Machine-learning estimates, not calculations

rhombohedral As (0001) on a X1-La2SiO5 (010) substrate was studied in surrogate r2SCAN+rVV10 (remark: this method failed a lab check: work of separation), where its interfacial work of separation equals 0.38 J m⁻².
cubic ScPt (111) on a L21 Co2FeAl (111) substrate was studied in surrogate r2SCAN+rVV10, where its interfacial work of separation equals 3.5 J m⁻².
Within surrogate r2SCAN+rVV10, tetragonal InPS4 (100) on a SnSe (100) [Pnma] substrate is found to have an interfacial work of separation of 0.23 J m⁻².
Within surrogate r2SCAN+rVV10, orthorhombic Ag3Sn (001) on a tetragonal Ag2BaGeS4 (110) substrate (remark: this method failed a lab check: work of separation) is found to have an interfacial work of separation of 0.96 J m⁻².
tetragonal FePt (101) on a fcc Pt (111) substrate was studied in surrogate r2SCAN+rVV10, where its interfacial work of separation equals 4.59 J m⁻².
Within surrogate r2SCAN+rVV10, orthorhombic Bi2SiO5 (100) on a cubic RbBr (100) substrate is found to have an interfacial work of separation of 0.46 J m⁻².
Within surrogate r2SCAN+rVV10, orthorhombic Fe3Al2Si4 (010) on a bcc Na (110) substrate is found to have an interfacial work of separation of 1.34 J m⁻².
cubic ZrC (100) on a monoclinic MgWO4 (010) substrate was studied in surrogate r2SCAN+rVV10 (remark: this method failed a lab check: work of separation), where its interfacial work of separation equals 1.36 J m⁻².
Within surrogate r2SCAN+rVV10, hexagonal PtSb (10-11) on a cubic PbSe (100) substrate (remark: this method failed a lab check: work of separation) is found to have an interfacial work of separation of 0.98 J m⁻².
cubic Ca (100) on a tetragonal V3B2 (201) substrate was studied in surrogate r2SCAN+rVV10, where its interfacial work of separation equals 2.03 J m⁻².
the Ga (010)–anatase-structured TiO2 (101) interface was studied in surrogate r2SCAN+rVV10 (remark: this method failed a lab check: a work of adhesion's change between two substrates), where its interfacial work of separation equals 0.58 J m⁻².
R-3 SbI3(0001) on P42/nmc HfO2(101) was studied in surrogate r2SCAN+rVV10, where its interfacial work of separation equals 0.34 J m⁻².
Within surrogate r2SCAN+rVV10, I4/mcm Ni2B(110) on R3m MoS2(0001) (remark: this method failed a lab check: work of separation) is found to have an interfacial work of separation of 1.7 J m⁻².
fcc Pb (111) on a rutile RuO2 (110) substrate was studied in surrogate r2SCAN+rVV10, where its interfacial work of separation equals 1.45 J m⁻².
tetragonal TiAl (110) on a MAX-phase Zr2InN (0001) substrate was studied in surrogate r2SCAN+rVV10, where its interfacial work of separation equals 3.77 J m⁻².
Fm-3m Co2MnSi(111) on P4/mmm CuAu(110) was studied in surrogate r2SCAN+rVV10, where its interfacial work of separation equals 3.21 J m⁻².
the Zr (0001)–baddeleyite-structured HfO2 (111) interface was studied in surrogate r2SCAN+rVV10 (remark: this method failed a lab check: a work of adhesion's change between two substrates), where its interfacial work of separation equals 2.12 J m⁻².
Within surrogate r2SCAN+rVV10, the Ba (110)–α-cristobalite-structured SiO2 (111) interface (remark: this method failed a lab check: a work of adhesion's change between two substrates) is found to have an interfacial work of separation of 1.52 J m⁻².
Within surrogate r2SCAN+rVV10, trigonal Ag2F (10-10) on a delafossite PtCoO2 (01-12) substrate is found to have an interfacial work of separation of 1.54 J m⁻².
Within surrogate r2SCAN+rVV10, hexagonal TaB2 (10-12) on a trigonal CaO2H2 (0001) substrate (remark: this method failed a lab check: work of separation) is found to have an interfacial work of separation of 1.04 J m⁻².
hexagonal Tb (0001) on a hexagonal NiSb (10-11) substrate was studied in surrogate r2SCAN+rVV10, where its interfacial work of separation equals 3.37 J m⁻².
Within surrogate r2SCAN+rVV10, cubic BaZrO3 (100) on a defect chalcopyrite ZnIn2Te4 (100) substrate is found to have an interfacial work of separation of 0.39 J m⁻².
Within surrogate r2SCAN+rVV10, cubic TiIr3 (100) on a rock-salt ThSe (100) substrate is found to have an interfacial work of separation of 3.26 J m⁻².
orthorhombic RbO (011) on a rhombohedral SrZrN2 (10-14) substrate was studied in surrogate r2SCAN+rVV10, where its interfacial work of separation equals 0.36 J m⁻².